Neural-network predictions for materials that may not exist (not calculations)

1. monoclinic Tm(OH)2Br (P21/m), (10-1) surface, from the bulk band edges: ML-DFT-HSE06 (remark: 4f levels left out) ionization energy 7.0 eV
2. Ca3N2 (Pnma): ML-r²SCAN, without spin-orbit coupling, over all directions electron effective mass 0.3 electron masses
3. Mg4NiSn (Immm): ML-DFT-r2SCAN estimated band gap 0.0 eV
4. PtGeSe (010)/trigonal SiO2 (10-11) interface, lattice match 2: ML-r²SCAN+rVV10 with HSE06 band edges valence offset (film less substrate) 3.3 eV